Surrogate-model predictions

| compound | symmetry | system | functional | remark | result |
|---|---|---|---|---|---|
| HfZrO4 | Pc, #7 | nearest-neighbor Ge(Zr)–C(O) pair, ordered alloy phase | surrogate HSE06 | shallow levels aren't counted | charge-state transition level (6+/4+) referenced to the VBM 2.03 eV |
| monoclinic HfO2 | P21/c | Li on Hf's site next to Nb on Hf's site | ML-predicted HSE06 | shallow levels aren't counted | charge-state transition level (1+/0) referenced to the VBM 0.92 eV |
| AlN | - | nearest-neighbor Mn(Al)–Mn(Al) pair | ML-HSE06 | shallow levels aren't counted | charge-state transition level (1+/0) referenced to the VBM 1.24 eV |
| GaN | - | nearest-neighbor V(N)–In(Ga) pair | estimated HSE06 | - | E_bind (positive if bound) for neutral defects 0.75 eV |
| 2H-MoS2 | - | nearest-neighbor W(Mo)–Al(Mo) pair | ML-HSE06 | shallow levels aren't counted | charge-state transition level (1-/2-) referenced to the VBM 0.51 eV |
| Si | - | nearest-neighbor Zn(Si)–In(Si) pair | surrogate HSE06 | shallow levels aren't counted | charge-state transition level (0/1-) referenced to the VBM 0.51 eV |
| β-Si3N4 | - | nearest-neighbor V(Si)–In(Si) pair | ML-predicted HSE06 | - | E_bind (positive if bound) for Fermi energy at the conduction band edge -1.42 eV |
| low quartz (SiO2) | - | nearest-neighbor K(i)–Nb(Si) pair | surrogate HSE06 | shallow levels aren't counted | charge-state transition level (0/1-) referenced to the VBM 7.33 eV |
| rutile TiO2 | P42/mnm | Ga on Ti's site next to interstitial Cu | surrogate HSE06 | shallow levels aren't counted | charge-state transition level (2+/1+) referenced to the VBM 0.37 eV |
| m-ZrO2 | - | nearest-neighbor Mn(Zr)–Ca(Zr) pair | estimated HSE06 | - | E_bind (positive if bound) for (Ca(Zr)–Mn(Zr))⁴⁻ from Ca(Zr)²⁻ + Mn(Zr)²⁻ -0.66 eV |
| hexagonal BN | - | nearest-neighbor Ti(B)–Mo(B) pair | ML-HSE06 | shallow levels aren't counted | charge-state transition level (1+/0) referenced to the VBM 2.98 eV |
| alpha-Al2O3 | - | nearest-neighbor Y(Al)–As(O) pair | ML-HSE06 | shallow levels aren't counted | charge-state transition level (0/1-) referenced to the VBM 3.8 eV |